Machine-learning estimates, not calculations

| Formula | Symmetry | System | Theory | Remark | Result |
|---|---|---|---|---|---|
| theta-aluminium oxide | C2/m | Cd–C defect pair (Cd_Al–C_O) | ML-HSE | shallow levels aren't counted | ε(4+/3+) − Ev 0.4 eV |
| o-hafnium dioxide | Pca2_1 | La–B defect pair (La_Hf–B_Hf) | ML-HSE | shallow levels aren't counted | ε(2-/4-) − Ev 5.68 eV |
| HfZrO4 | Pc | Ba on Hf's site next to Sc on Hf's site, an ordered alloy | ML-estimated HSE | shallow levels aren't counted | ε(1-/3-) − Ev 1.85 eV |